These notes report only estimates from a machine-learned model of what the named methods would give, not calculations or measurements. Some random noise has been added.

For the W(110)/WSi2(101) (molybdenum disilicide structure) junction incorporating Cl at 1/3 monolayer coverage (remark: this method has passed no lab check, and failed one on pairs that react), surrogate r2SCAN+rVV10 gives the work of separation after relaxation as about 1.4 J/m2.
With the surrogate r2SCAN+rVV10 functional, the work of separation (relaxed, with the impurity staying on whichever surface gives the lower energy) for the Ga(010)/rutile-type TiO2(110) boundary decorated with Si at 0.44 monolayer coverage (remark: this method failed a lab check: a work of adhesion's change between two substrates) works out to 1.2 J/m2.
Note that the surrogate r2SCAN+rVV10 work of separation for the Pd(111)/ZrO2(110) (polar orthorhombic hafnia structure) junction incorporating 9.4e14 Mg atoms per square centimetre (remark: this method failed a lab check: a work of adhesion's change between two substrates) is 1.7 J/m².
Surrogate r2SCAN+rVV10 | the CoAl(110)/WSi-ended W5Si3(110) (W5Si3 structure) interface after the addition of Cr at 0.38 monolayer coverage (remark: this method has passed no lab check, and failed one on pairs that react) | relaxed work of separation (cost per unit area of detaching the film, with the impurity on the more favourable face) | 4.2 J/m²
Property: work of adhesion (energy per area to part the interface into relaxed surfaces, leaving the impurity where the energy is lower); system: V-ended cubic perovskite-type SrVO3(001) covered first with Cl at a dose of 8.2e14 cm^-2 and then with Sn(100) (remark: this method has passed no lab check, and failed one on pairs that react); surrogate r2SCAN+rVV10 value: 0.9 J/m².
For a layer of Mo(110) on a substrate of Mo2C(101) (ζ-Fe2N structure) with a sheet density of 1.3e15 Cr atoms per cm² sandwiched between them (remark: this method has passed no lab check, and failed one on pairs that react), the film-substrate work of separation (including relaxation, with the impurity remaining on the surface where it is more stable) expected from surrogate r2SCAN+rVV10 is 5.5 J/m².
Next is the CoAl(110)/baddeleyite-type ZrO2(-111) junction incorporating C at a dose of 3.8e14 cm^-2 (remark: not checked against measurements), where surrogate r2SCAN puts the relaxed work of adhesion at about 0.86 J/m2.
